orthorhombic NbB (010) covered by hexagonal BN (0001) was studied in ML-r2SCAN+rVV10 (remark: this method failed a lab check), where its work of separation (WoS) equals 1.07 J m⁻².
Within ML-r2SCAN+rVV10, cubic Ar (110) covered by tetragonal InGaP₂ (001) [zincblende (100)] (remark: this method failed a lab check) is found to have a work of separation (WoS) of 0.13 J m⁻².
Within ML-r2SCAN+rVV10, monoclinic BiO₂ (111) covered by hexagonal LiPd (10-11), lattice match 2 (remark: this method failed a lab check) is found to have a work of separation (WoS) of 3.22 J m⁻².
Within ML-r2SCAN+rVV10, tetragonal YSi₂ (001) covered by trigonal SnSe₂ (0001) (remark: this method failed a lab check) is found to have a work of separation (WoS) of 1.07 J m⁻².
Pbcn W2C(101) on P-3m1 CaO2H2(0001) was studied in ML-r2SCAN+rVV10 (remark: this method failed a lab check), where its work of separation (WoS) equals 1.20 J m⁻².
Within ML-r2SCAN+rVV10, pyrochlore Ca₂Nb₂O₇ (110) covered by α-BiNbO₄ (010) (remark: this method failed a lab check) is found to have a work of separation (WoS) of 1.09 J m⁻².
orthorhombic TiGe₂ (111) covered by rhombohedral Al₂O₃ (0001) was studied in ML-r2SCAN+rVV10 (remark: this method failed a lab check), where its work of separation (WoS) equals 0.97 J m⁻².
Within ML-r2SCAN+rVV10, antiperovskite Sr₃BiN (110) covered by orthorhombic RuB₂ (100) (remark: this method failed a lab check) is found to have a work of separation (WoS) of 1.18 J m⁻².
I41/amd Sn(110) on F-43m CdSe(110) was studied in ML-r2SCAN+rVV10 (remark: this method failed a lab check), where its work of separation (WoS) equals 0.64 J m⁻².
Cmcm ZrSi2(021) on R3m MoS2(0001) was studied in ML-r2SCAN+rVV10 (remark: this method failed a lab check), where its work of separation (WoS) equals 0.37 J m⁻².
Within ML-r2SCAN+rVV10, P-3m1 Ni2In3(01-11) on F-43m CdSe(110) (remark: this method failed a lab check) is found to have a work of separation (WoS) of 0.88 J m⁻².
P-31c Ti6O(10-10) on Fd-3m ZnGa2O4(111) was studied in ML-r2SCAN+rVV10 (remark: this method failed a lab check), where its work of separation (WoS) equals 4.23 J m⁻².
Within ML-r2SCAN+rVV10, cubic AlAs (100) covered by rhombohedral LaAlO₃ (11-20), lattice match 2 (remark: this method failed a lab check) is found to have a work of separation (WoS) of 1.55 J m⁻².
orthorhombic RuP₂ (101) covered by cubic CuI (100) was studied in ML-r2SCAN+rVV10 (remark: this method failed a lab check), where its work of separation (WoS) equals 1.10 J m⁻².
monazite-type LaVO₄ (010) covered by cubic AlSb (110) was studied in ML-r2SCAN+rVV10 (remark: this method failed a lab check), where its work of separation (WoS) equals 0.73 J m⁻².
L12 ThRh₃ (111) covered by tetragonal Sn (101) was studied in ML-r2SCAN+rVV10 (remark: this method failed a lab check), where its work of separation (WoS) equals 2.87 J m⁻².